Machine-learning estimates, not calculations

1. Pnnm FeP₂ (010) covered by Pbcn MgNb₂O₆ (100): surrogate r²SCAN+rVV10 interface separation energy 0.59 J/m2
2. Fm3̄m Co₂MnGe (100) covered by P6₃/mmc Be (101̄1): surrogate r²SCAN+rVV10 interface separation energy 4.43 J/m2
3. I4̄2d ZnGeP₂ (110) covered by Fm3̄m CoSi₂ (110): surrogate r²SCAN+rVV10 (remark: this method failed a lab check: work of separation) interface separation energy 2.23 J/m2
4. Fm3̄m RbCl (100) covered by Fm3̄m PbS (100): surrogate r²SCAN+rVV10 interface separation energy 0.24 J/m2